Surrogate-model predictions

Formula; Functional; Remark; Work of separation [J/m²]
P4/mbm Mo3B2(201) on I4/mmm Bi2O2Se(103); surrogate r2SCAN+rVV10; this method failed a lab check: work of separation; 1.94
film of calcium (111) on C54-type titanium disilicide (111); surrogate r2SCAN+rVV10; this method has passed no lab check, and failed one on pairs that react; 1.96
LiTl (111) covered by LaPd3 (100); surrogate r2SCAN+rVV10; -; 2.55
tin telluride (100) covered by titanium nitride (100); surrogate r2SCAN+rVV10; this method failed a lab check: work of separation; 0.71
copper germanide (100) covered by Nb3B2 (111); surrogate r2SCAN+rVV10; -; 3.8
HgCdO2 (100) covered by rhombohedral barium titanate (11-20); surrogate r2SCAN+rVV10; -; 1.03